| crystal | space group | system | method | remark | result |
|---|---|---|---|---|---|
| Hf$_{5}$Ti$_{4}$Sn$_{6}$O$_{30}$ (11$\bar{2}$2) surface | P$\bar{3}$1m | - | ML-r²SCAN+rVV10 | - | VBM depth below vacuum 7.27 eV |
| BaLaCuTe$_{3}$ (001) surface | Pnma | - | an ML model of the study of adsorption in HSE06 (starting from r²SCAN+rVV10's structures) | - | HSE06-calculated oxygen adsorption energy ΔE_O 1.51 eV |
| silicon carbide | P$\bar{3}$m1 | vacancy on the Si sublattice, in the growth regime where the defect forms most readily | ML-r²SCAN with HSE06 band edges | further charges may be stable | defect formation energy E^f for a mid-gap Fermi level 5.77 eV |
| triclinic CaGe$_{2}$O$_{5}$ | - | N-for-O substitution, in the growth regime where the defect forms most readily | ML-r²SCAN with HSE06 band edges | further charges may be stable | defect formation energy E^f for a mid-gap Fermi level 2.74 eV |
| PbTiO$_{3}$/Sr$_{0.5}$Ba$_{0.5}$TiO$_{3}$ heterojunction on Ba$_{0.5}$Pb$_{0.5}$Sn$_{0.5}$Ti$_{0.5}$O$_{3}$(001) | - | - | an ML model of a dielectric-dependent hybrid + spin-orbit coupling | this method failed a lab check | conduction band offset of Ba$_{0.5}$Sr$_{0.5}$TiO$_{3}$ with respect to PbTiO$_{3}$ 0.04 eV |
| amorphous Lu1O1.09N0.27 on GaN | - | - | ML-r²SCAN with hybrid band edges | a learned potential made the glass; this method failed a lab check | conduction band offset of Lu$_{1}$O$_{1.09}$N$_{0.27}$ with respect to GaN 0.99 eV |
| amorphous Zr$_{18}$C$_{42}$N$_{12}$H$_{28}$ (2.757 g/cm3) | - | - | ML-r²SCAN+rVV10 | a learned potential made the glass | E$_{form}$ -0.14 eV/atom |
| P$_{2}$S$_{7}$ | P2$_{1}$/c | F-for-S substitution, in the growth regime where the defect forms most readily | ML-r²SCAN+rVV10 with HSE06 band edges | further charges may be stable | defect formation energy E^f for a mid-gap Fermi level 1.24 eV |
| Ti$_{3}$O$_{3}$N$_{2}$ | Cmcm | T = 300 K | ML-DFT (r2SCAN) | - | κ$_{lat}$ without phonon-isotope scattering 9.9 W/m·K |
| Pb2CdUO6 | P31c | (10-10) surface | ML-DFT (r2SCAN) | - | VBM depth below vacuum 5.56 eV |
| Li$_{2}$TiSb$_{2}$S$_{6}$ | P$\bar{3}$m1 | - | ML-DFT (r2SCAN) | - | average electron effective mass 2.04 m0 |
| Pm-3m ZrIr3(100) on Pnma LaYO3(100) | - | - | ML-r²SCAN+rVV10 with HSE06 band edges | this method failed a lab check | Schottky barrier height for electrons 2.76 eV |